compound, symmetry, theory, avg. Im ε_inter for λ from 800 to 2500 nm
orthorhombic In5Rh2Ba, Immm, ML-DFT (r2SCAN), 36
hexagonal Sc4SiC2As, P-6m2, ML-DFT (r2SCAN), 12
monoclinic Sn2Sr3Ge4, C2/m, ML-DFT (r2SCAN), 11
tetragonal CoGa3Mg3SrSb, P4/mmm, ML-DFT (r2SCAN), 22
TiPtCuSi, F-43m, ML-DFT (r2SCAN), 15
rhombohedral Mg2Al12P2Pt6Rh7, R-3m, ML-DFT (r2SCAN), 33
cubic AuSnCaTa, F-43m, ML-DFT (r2SCAN), 20
Ba3Y9Al11Cu4Ag6, R3m, ML-DFT (r2SCAN), 36